Estimated by a model fitted to DFT

HfZrO4 (Pc), C replacing a Hf atom next to La at a Hf site, an ordered alloy; ML-HSE06; binding energy (positive if they attract) (between neutral defects): 1.28 eV
zinc-blende InP, 1NN complex of the Ca-on-In substitution with a single Al atom replacing In; ML-predicted HSE06; defect-pair binding energy for Al_In(0) + Ca_In(-1) → Al_In–Ca_In(-1): 0.03 eV